Estimated by a model fitted to DFT

Crystal	Theory	Work of separation [J/m²]
P63/mcm Hf5Si3(10-11) on R-3m Y2C(0001)	ML-predicted r2SCAN+rVV10	2.3
film of hexagonal InGaO3(0001) on hexagonal WSe2(0001)	ML-predicted r2SCAN+rVV10	0.2
film of cubic HfO2(111) on orthorhombic TcP3(100)	ML-predicted r2SCAN+rVV10	0.9
film of CsCl-type HoHg(100) on hexagonal Be(0001)	ML-predicted r2SCAN+rVV10	2.7